ML-r²SCAN+rVV10 predicts that calcium magnesium bismuth nitride (Ca2MgBiN) (Cmc21, #36) has an electron effective mass m* of 0.30 m0.

ML-r²SCAN gives barium hafnium iridium oxide (Ba4HfIr2O12) (R-3m, #166) an electron effective mass m* of 3.0 m0.